Approximate values from a learned model for materials that may not exist.

Q: What does ML-r2SCAN meta-GGA give for SnZn₆ [No. 125]?
A: The plasmonic FOM (−Re ε/Im ε) at 633 nm is 1.68.

Task: estimate the ML-r2SCAN+U+rVV10 and HSE06 result for YI2 [C2/m].
Answer: total infrared intensity 279 km/mol